Estimated by a model fitted to DFT

* Ni3Sn4(001)/Mo3Si(110) interface: ML-r²SCAN+rVV10 W_sep 3.66 J/m²
* NbAs(103)/monoclinic Al2O3(100) interface: ML-r²SCAN+rVV10 (remark: this method failed a lab check: work of separation) W_sep 0.37 J/m²
* Os(0001)/PbWO4(101) interface: ML-r²SCAN+rVV10 (remark: this method failed a lab check: a work of adhesion's change between two substrates) W_sep 0.88 J/m²
* Fm-3m Fe3Al(100) on Fd-3m Pd13Te3(100): ML-r²SCAN+rVV10 W_sep 3.65 J/m²
* Ag2O3(110)/Ag5SbS4(110) interface: ML-r²SCAN+rVV10 W_sep 1.85 J/m²
* NiGe(101)/Ti(0001) interface: ML-r²SCAN+rVV10 W_sep 4.26 J/m²
* P42/nmc HfO2(101) on P-3m1 Pr2O2Se(0001): ML-r²SCAN+rVV10 W_sep 1.61 J/m²
* P63/mmc Sr(10-10) on Fm-3m DyH2(110): ML-r²SCAN+rVV10 W_sep 0.92 J/m²
* Cu3Al(021)/BaCu2S2(100) interface: ML-r²SCAN+rVV10 (remark: this method failed a lab check: work of separation) W_sep 2.05 J/m²
* Rh(111)/VSi2(11−21) interface: ML-r²SCAN+rVV10 (remark: this method has passed no lab check, and failed one on pairs that react) W_sep 5.14 J/m²
* Hf2N2S(01-11)/Sr3SiO(010) interface: ML-r²SCAN+rVV10 W_sep 1.11 J/m²
* TmAu(100)/Pb3O4(100) interface: ML-r²SCAN+rVV10 (remark: this method failed a lab check: work of separation) W_sep 3.85 J/m²
* Nb(110)/Pt2Si3(0001) interface: ML-r²SCAN+rVV10 W_sep 3.76 J/m²
* HfC(100)/Pt5Se4(001) interface: ML-r²SCAN+rVV10 W_sep 1.36 J/m²
* P63/mmc Ho(0001) on Pm-3m TbZn(100): ML-r²SCAN+rVV10 W_sep 2.56 J/m²
* Ti3Al(0001)/PaAs(100) interface: ML-r²SCAN+rVV10 W_sep 2.88 J/m²
* δ-NbN(100)/cubic C(111) interface: ML-r²SCAN+rVV10 (remark: this method failed a lab check: work of separation) W_sep 4.96 J/m²
* YCo5(10-10)/TiAl(101) interface: ML-r²SCAN+rVV10 W_sep 4.57 J/m²
* Gd2BiO2(103)/NbAs(103) interface: ML-r²SCAN+rVV10 W_sep 1.22 J/m²
* NiGe(101)/Bi(01-15) interface: ML-r²SCAN+rVV10 W_sep 1.42 J/m²
* Al(100)/SiB3(110) interface: ML-r²SCAN+rVV10 (remark: this method failed a lab check: work of separation) W_sep 2.29 J/m²
* Ba2ZnO3(010)/LiRhO2(10-14) interface: ML-r²SCAN+rVV10 W_sep 0.77 J/m²
* P63/mmc Ti2AlC(0001) on Fd-3m Pd13Te3(111): ML-r²SCAN+rVV10 W_sep 4.35 J/m²
* TaC(100)/AgI(110) interface: ML-r²SCAN+rVV10 (remark: this method failed a lab check: work of separation) W_sep 0.75 J/m²